A fitted model's guesses for known or invented materials (not first-principles results)

ML-r²SCAN with HSE06 band edges gives O vacancy in Ca3Fe4V6O24 (space group P-1) (remark: further charges may be stable) a (+1/0) level relative to the valence band maximum of 3.46 eV. ML-r²SCAN with HSE06 band edges gives H at an interstitial site (H_i) in In2CaO4 (space group Fd-3m, #227) (remark: further charges may be stable) a (+1/0) level relative to the valence band maximum of 3.52 eV. ML-DD-RSH-CAM predicts that a Cd monovacancy (V_Cd) in TiCd2OF6 (space group Cc, #9) (remark: further charges may be stable) has a (+1/0) level relative to the valence band maximum of 2.85 eV. ML-r²SCAN with HSE06 band edges predicts that a F atom occupying a S lattice site (F_S) in AlInCu2S4 (space group I-42m, #121) (remark: further charges may be stable) has a (+1/0) level relative to the valence band maximum of 1.13 eV. ML-r²SCAN with HSE06 band edges gives a vanadium atom occupying an Ir lattice site in IrSbS3 (space group I-4, #82) (remark: further charges may be stable) a (+1/0) level relative to the valence band maximum of 0.25 eV. ML-r²SCAN with HSE06 band edges predicts that S on Be's site in CuBe2BS4 (space group Pmc21) (remark: further charges may be stable) has a (+1/0) level relative to the valence band maximum of 0.56 eV. ML-HSE06 predicts that a Cl atom occupying a Se lattice site (Cl_Se) in InCd2AgSe4 (space group I-42m, #121) (remark: further charges may be stable) has a (+1/0) level relative to the valence band maximum of 1.20 eV. ML-HSE06 predicts that a Si monovacancy (V_Si) in Sn8Ti15SiO48 (space group C2, #5) (remark: further charges may be stable) has a (+1/0) level relative to the valence band maximum of 1.37 eV. ML-HSE06 gives interstitial H in KNbO2 (space group R3m) (remark: further charges may be stable) a (+1/0) level relative to the valence band maximum of 1.21 eV. ML-HSE06 gives a Fe atom occupying a Zn lattice site (Fe_Zn) in In2ZnSe2S2 (space group P1, #1) (remark: further charges may be stable) a (+1/0) level relative to the valence band maximum of 0.55 eV. ML-r²SCAN with HSE06 band edges predicts that an O monovacancy (V_O) in OsBa3NaO6 (space group R-3c, #167) (remark: further charges may be stable) has a (+1/0) level relative to the valence band maximum of 1.60 eV. ML-r²SCAN with HSE06 band edges gives a native Se interstitial (Se_i) in AlAgSe2 (space group I-42d, #122) (remark: further charges may be stable) a (+1/0) level relative to the valence band maximum of 0.44 eV. ML-r²SCAN with HSE06 band edges gives a Cl atom occupying a S lattice site (Cl_S) in AlAgS2 (space group I-42d, #122) (remark: further charges may be stable) a (+1/0) level relative to the valence band maximum of 3.05 eV. ML-HSE06 predicts that interstitial O in TaOBr3 (space group P42/mnm) (remark: further charges may be stable) has a (+1/0) level relative to the valence band maximum of 0.72 eV. ML-HSE06 predicts that a N monovacancy (V_N) in InZn2AsN4 (space group I-4, #82) (remark: further charges may be stable) has a (+1/0) level relative to the valence band maximum of 1.95 eV. ML-HSE06 gives a C atom occupying a Sb lattice site (C_Sb) in CdKSb (space group P4/nmm, #129) (remark: further charges may be stable) a (+1/0) level relative to the valence band maximum of 0.10 eV. ML-DD-RSH-CAM gives H at an interstitial site (H_i) in TiMgO3 (space group R-3, #148) (remark: further charges may be stable) a (+1/0) level relative to the valence band maximum of 4.92 eV. ML-r²SCAN+rVV10 with HSE06 band edges gives interstitial Rb in CsRbNaBi (space group P-3m1) (remark: further charges may be stable) a (+1/0) level relative to the valence band maximum of 0.59 eV. ML-HSE06 predicts that a native O interstitial (O_i) in Li12Si3Te4O8 (space group Pmmn, #59) (remark: further charges may be stable) has a (+1/0) level relative to the valence band maximum of 0.31 eV. ML-HSE06 gives a Gd atom occupying a Mg lattice site (Gd_Mg) in InMg2AgS4 (space group I-42m, #121) (remark: further charges may be stable; 4f levels left out) a (+1/0) level relative to the valence band maximum of 2.73 eV. ML-r²SCAN with HSE06 band edges predicts that a N monovacancy (V_N) in Be2SiCN4 (space group I-42m, #121) (remark: further charges may be stable) has a (+1/0) level relative to the valence band maximum of 3.62 eV. ML-r²SCAN with HSE06 band edges gives a Cl atom occupying an O lattice site (Cl_O) in SrZnGe2O6 (space group R-3, #148) (remark: further charges may be stable) a (+1/0) level relative to the valence band maximum of 4.56 eV. ML-HSE06 gives Ti vacancy in Cd5SiTi4O15 (space group Cmm2) (remark: further charges may be stable) a (+1/0) level relative to the valence band maximum of 1.07 eV. ML-r²SCAN with HSE06 band edges gives a Fe atom occupying a Pb lattice site (Fe_Pb) in Bi2PbO4 (space group R-3m, #166) (remark: further charges may be stable) a (+1/0) level relative to the valence band maximum of 1.61 eV. ML-HSE06 gives antisite Sb on the Ag sublattice (Sb_Ag) in AgSbS3 (space group R-3, #148) (remark: further charges may be stable) a (+1/0) level relative to the valence band maximum of 0.98 eV. ML-DD-RSH-CAM gives interstitial S in GaGeAsS (space group P3m1) (remark: further charges may be stable) a (+1/0) level relative to the valence band maximum of 0.09 eV. ML-HSE06 gives antisite P on the Ga sublattice (P_Ga) in InGaP2 (space group P-4m2, #115) (remark: further charges may be stable) a (+1/0) level relative to the valence band maximum of 1.06 eV. ML-HSE06 gives holmium on the silver site in Ag2S2SnTe (space group Imm2, #44) (remark: further charges may be stable; 4f levels left out) a (+1/0) level relative to the valence band maximum of 0.86 eV. ML-r²SCAN with HSE06 band edges gives antisite In on the Cu sublattice (In_Cu) in CuInAl6Se2S9 (space group C2/m, #12) (remark: further charges may be stable) a (+1/0) level relative to the valence band maximum of 1.47 eV. ML-r²SCAN with HSE06 band edges predicts that a Zr atom occupying a Pr lattice site (Zr_Pr) in PrSF (space group P63/mmc, #194) (remark: further charges may be stable; 4f levels left out) has a (+1/0) level relative to the valence band maximum of 2.65 eV. ML-HSE06 gives W on Ta's site in Y3TaO7 (space group C2221) (remark: further charges may be stable) a (+1/0) level relative to the valence band maximum of 3.22 eV. ML-r²SCAN with HSE06 band edges gives antisite Cd on the Zn sublattice (Cd_Zn) in ZnCd7Te8 (space group F-43m, #216) (remark: further charges may be stable) a (+1/0) level relative to the valence band maximum of 0.01 eV.